formula	space group	case	functional	remark	result
chromium	Im-3m, cubic	isolated Cu solute atom	ML-r2SCAN	-	solution energy relative to the elemental solute 0.90 eV
Na2MnZr2S6	C2/m, monoclinic	point defect V_Mn	ML-r²SCAN with HSE06 band edges	further charges may be stable	(0/-) thermodynamic transition level above the valence band edge 0.50 eV
Cs2TaCl4F2	I4/mmm	(101) surface	ML-r²SCAN+rVV10	-	IP 3.85 eV
PbHf15O32	P1	(110) surface, from the bulk band edges	ML-r2SCAN	-	IP 6.30 eV